Surrogate-model predictions

4H-SiC, Br substituting for Si in the first coordination shell of substitutional B on the Si site by ML-estimated HSE06 (remark: shallow levels aren't counted) → 0/-1 charge-state transition energy above the VBM 2.67 eV
zinc-blende ZnTe, interstitial S in charge state 0 by estimated r2SCAN → kinetic barrier to long-range diffusion 0.67 eV